formula & symmetry & method & surface formation energy [J m-2] \\
\hline
BaPtBiSb(130) surface & Cmcm & ML-r2SCAN meta-GGA & 0.50 \\
Y$_3$RuO$_6$(0001) surface & R32 & ML-r2SCAN meta-GGA & 1.34 \\
Zr$_4$PdSb(101) surface & P4/mcc & ML-r2SCAN meta-GGA & 1.63 \\
Tl$_2$SnTe(100) surface & P2/c & ML-r2SCAN+rVV10 & 0.33 \\